monoclinic Rb3Bi2ScS6 [C2/m]; ML-r²SCAN+SOC; conduction spin splitting coefficient α: 0.0000 eV Å
monoclinic C2H7N3O [P21/c]; ML-r²SCAN+SOC; conduction spin splitting coefficient α: 0.0000 eV Å
rhombohedral KFe(CO)3(CN)3 [R-3]; ML-r²SCAN+SOC; conduction spin splitting coefficient α: 0.0000 eV Å
Zn6Sb2P4O21 [P2]; ML-r²SCAN+SOC; conduction spin splitting coefficient α: 0.0586 eV Å